Wherever a method is named below, the value is a machine-learned estimate of what it would give, not a calculation or measurement. Some random noise has been added.

Going by surrogate HSE06, the defect binding energy (pair and separate parts all uncharged, positive means bound) for W at an interstitial site paired with one Na atom in an interstitial position at nearest-neighbour distance in β-Ga2O3 should be 0.2 eV.
The entry for the Zn monovacancy in ZnSe after capturing a single Ag interstitial records the surrogate HSE06 association energy (energy released on pairing, with all species neutral) as 4.2 eV.
Surrogate r2SCAN | Cu(111) in contact with NiGe(011) (MnP structure) across an interface containing N at an areal density of 14.0 nm^-2 (remark: not checked against measurements) | relaxed work of adhesion | 0.0 J/m²
For Ga2O3(11-20) (corundum structure) covered first with O impurities at 1.2e15 cm⁻² and then with Ir(001) (remark: not checked against measurements), the relaxed separation energy per unit area expected from surrogate r2SCAN is 0.3 J/m2.
Surrogate r2SCAN predicts the work of separation (relaxed, with the impurity staying on whichever surface gives the lower energy) for the Ag(111)-on-α-cristobalite-type SiO2(001) interface carrying 0.75 ML of Si (remark: not checked against measurements) to be 1.3 J/m2.
Entry for an extra Zn atom between lattice sites where CoSi2 meets Si(111) (remark: an idealized interface): surrogate r2SCAN energy of segregation (dopant at the optimal interface site minus dopant in the semiconductor) = about -0.5 eV.
With the surrogate HSE06 functional, the neutral complex binding energy for a complex of one Ba atom in place of a host W atom and Br on the S sublattice at nearest-neighbour separation in bulk 2H-WS2 works out to about 1.7 eV.
The surrogate r2SCAN+rVV10 value of the relaxed work of adhesion for a layer of Tl(0001) on a substrate of aluminium diboride-type MgB2(10-11) with P impurities at 3.7e14 cm⁻² sandwiched between them (remark: this method has passed no lab check, and failed one on pairs that react) is 0.8 J/m².
For the overall binding energy for the vacancy-centred As2V cluster in germanium (remark: all defects neutral), the surrogate HSE06 value is 2.6 eV.
The stepwise interstitial binding energy that surrogate HSE06 assigns to a single Au interstitial trapped by a dopant-vacancy complex of composition Ga2V in germanium (remark: all defects neutral) is about 5.09 eV.
For Ni(111) on baddeleyite-type HfO2(001) with Mg at an areal density of 12.6 nm^-2 where the two meet (remark: this method failed a lab check: a work of adhesion's change between two substrates), surrogate r2SCAN+rVV10 gives the work of separation (relaxed separated slabs minus the joined interface, per unit area, with the impurity on its preferred side) as 1.49 J/m2.
Note that the surrogate r2SCAN interfacial dopant segregation energy for a single S atom replacing Ge at the interface of Er3Si5 on Ge(110) (remark: an idealized interface) is about -4.2 eV.
Property: interface segregation energy (referenced to the dopant inside the semiconductor, negative if the best interface site attracts it); system: Bi at a site normally held by Si where Mo2C meets SiGe(001) (remark: an idealized interface); surrogate r2SCAN value: -1.0 eV.
Surrogate HSE06 neutral binding energy (referenced to the two isolated neutral defects, positive if pairing is favoured) for a complex of a vacancy on the Se sublattice and Cd at a site normally held by W at nearest-neighbour separation in monolayer WSe2: 1.7 eV.
If you need the defect-pair binding energy for bixbyite Y2O3 with an interstitial Cl atom sitting right next to a single Cl atom replacing O (remark: all defects neutral), surrogate HSE06 gives 3.87 eV.
Q: What is the surrogate HSE06 neutral complex binding energy for the nearest-neighbour configuration of Ru substituting for Ge and a single Zr interstitial in germanium? A: about 2.02 eV.
We report the surrogate r2SCAN relaxed separation work (lower of the values for leaving the impurity on the film or on the substrate) for a layer of Nb(110) on a substrate of anti-CdI2-type Ta2C(01-11) with a sheet density of 1.3e15 Cr atoms per cm² sandwiched between them (remark: not checked against measurements) as 4.4 J/m2.
